These calculated values have been blurred a little, so none is exact.

As for vanadium hopping between interstitial positions in hexagonal tungsten(IV) sulfide (No. 194, bulk 2H, +2 charge state, unpaired electrons: 3) (remark: r2SCAN's barrier changed by -0.15 eV from the smaller supercell to the larger, so it may not be converged in the cell's size), the Em in the (0 0 1) plane with approximate r²SCAN comes out at about 1.0 eV.
The Schottky barrier to the conduction band for Sc on diamond(111) (remark: this method failed its lab check), according to approximate r2SCAN with HSE06 band edges, is 3.7 eV.
The approximate PBE0 prediction for the donor level (1+/0) above Ev of the (Cl_O–Zr_Al) defect complex in α-aluminum(III) oxide (No. 167) is about 7.50 eV.
Method: approximate HSE06 + spin-orbit coupling; property: conduction band discontinuity ΔEc (positive if higher in GaN); structure: an In0.0625Al0.4375Ga0.5N/gallium nitride heterostructure, coherently strained to (0001)-oriented GaN; value: -0.4 eV.
The entry for the (In_Ga–V_As) defect complex in gallium monoarsenide records the approximate r²SCAN double acceptor level (1-/2-) above Ev as about 0.6 eV.
The approximate HSE result for the E_bind (neutral defects, isolated defects minus complex) of the (Ga_Si–Zn_Si) defect complex in elemental silicon is about 1.2 eV.
The approximate r2SCAN+rVV10 with HSE06 band edges number for the conduction band discontinuity ΔEc (positive if higher in CrN) of the cubic chromium nitride (100)/tetragonal germanium dioxide (110) heterojunction is about 1.2 eV.
This section concerns the a-Al2O3–Ag3Hf interface (remark: a learned potential made the glass), whose work of separation with slabs frozen at the interface geometry in approximate r²SCAN is 0.9 J m-2.
Using approximate HSE, we find that the segregation energy from bulk Al0.25Ga0.75N for the Zn-for-Al or Zn-for-Ga substitution at the heterointerface of Al0.25Ga0.75N on (0001)-oriented GaN (at a coverage of 2.85 × 10¹⁴ atoms cm⁻²) is about 0.0 eV.
Note on the Zn-for-Al or Zn-for-Ga substitution at the heterointerface of Al0.25Ga0.75N on (0001)-oriented GaN (at a coverage of 2.85 × 10¹⁴ atoms cm⁻²): E(Al site, bulk Al0.25Ga0.75N) − E(main interface site) with approximate HSE is 0.08 eV.
